Within ML-r2SCAN+rVV10, BaCdZn2Se4 (space group I-42m) (at 300 K) is found to have a frequency below which phonons contribute 50% of κL of 35.8 1/cm.

monoclinic La₄AgAl (space group P2₁/m) was studied in ML-r2SCAN meta-GGA, where its solar absorptance of an opaque sample equals 34.4 %.

Within ML-r2SCAN with HSE06's shift, amorphous Nb29Hf29Al24Ta18 oxide (remark: a learned potential made the glass; this method failed a lab check) is found to have a n at 633 nm of 2.043.

Within ML-r2SCAN+rVV10, the rhombohedral KDyS₂ (101̄4)/trigonal CaZn₂As₂ (101̄1) interface is found to have an interface dipole of -0.83 eV.

Within ML-r2SCAN meta-GGA, trigonal Ta₂V₃Ga₃ (space group P31m) is found to have a 44 component of the elastic stiffness tensor in Voigt notation of 78.3 GPa.

monoclinic Mg₂SnPCl₃ (space group P2₁/m) was studied in ML-r2SCAN+rVV10, where its total magnetic moment per atom equals 0.000 μ_B/atom.

Within ML-r2SCAN meta-GGA, Ba2MgTeO6 (space group Fm-3m) is found to have a vib. free energy (1000 K) of -243 meV per atom.

tetragonal Hf₂Mn₃Zn (space group P4mm) was studied in ML-r2SCAN meta-GGA (remark: probably metallic, and in good metals electrons carry most of the heat), where its minimum lattice thermal conductivity equals 0.83 W m-1 K-1.